Estimates for ideal, clean interfaces

We ran ML-r2SCAN+rVV10 on Cu3Al(100) [Pmmn] on top of HfO2(110) [Fm-3m] (remark: this method failed a lab check: work of separation) and found that its work of separation per unit area is 1.37 J/m^2. We ran ML-r2SCAN+rVV10 on ZrTe5(010) [Cmcm] on top of Fe(110) [Im-3m] and found that its work of separation per unit area is 1.45 J/m^2. When P63/mmc Zn(0001) on P63mc ZnS(0001)A is calculated with ML-r2SCAN+rVV10 (remark: this method failed a lab check: work of separation), the work of separation per unit area is 0.42 J/m^2. When Nb2B3(010) [Cmcm] on top of SrTe(100) [Fm-3m] is calculated with ML-r2SCAN+rVV10 (remark: this method failed a lab check: work of separation), the work of separation per unit area is 1.16 J/m^2. We ran ML-r2SCAN+rVV10 on Pnma CaSnO3(010) on Fm-3m BaO(100) and found that its work of separation per unit area is 2.6 J/m^2. When Pm-3m MgPd(111) on Pmmn Cu3Sn(021) is calculated with ML-r2SCAN+rVV10, the work of separation per unit area is 2.58 J/m^2. When P4/mmm FePd(101) on Fd-3m SrPd2(111) is calculated with ML-r2SCAN+rVV10, the work of separation per unit area is 2.31 J/m^2. We ran ML-r2SCAN+rVV10 on Rh(100) [Fm-3m] on top of SrCO3(101) [Pnma] (remark: this method failed a lab check: work of separation) and found that its work of separation per unit area is 0.81 J/m^2. When TaB(111) [Cmcm] on top of SrSe(100) [Fm-3m] is calculated with ML-r2SCAN+rVV10 (remark: this method failed a lab check: work of separation), the work of separation per unit area is 1.13 J/m^2. When BaTe2(100) [I4/mcm] on top of GeSb2Te4(0001) [R-3m] is calculated with ML-r2SCAN+rVV10, the work of separation per unit area is 0.4 J/m^2. We ran ML-r2SCAN+rVV10 on Pnma Ni2Si(101) on P-3m1 BaMg2Bi2(10-11) (remark: this method failed a lab check: work of separation) and found that its work of separation per unit area is 1.4 J/m^2. When P4/mmm MnPt(110) on I4/mcm W2B(211) is calculated with ML-r2SCAN+rVV10, the work of separation per unit area is 4.29 J/m^2. When Ti(10-11) [P6_3/mmc] on top of SrMg(110) [Pm-3m] is calculated with ML-r2SCAN+rVV10, the work of separation per unit area is 1.98 J/m^2. We ran ML-r2SCAN+rVV10 on MgPdF6(01-12) [R-3] on top of LiC(011) [Immm] and found that its work of separation per unit area is 0.84 J/m^2. When Pm-3m SrZrO3(100) on P213 RuSi(100) is calculated with ML-r2SCAN+rVV10, the work of separation per unit area is 1.56 J/m^2. We ran ML-r2SCAN+rVV10 on TiW(111) [Fd-3m] [bcc (111)] on top of CaHCl(001) [P4/nmm] (remark: this method failed a lab check: work of separation) and found that its work of separation per unit area is 0.64 J/m^2.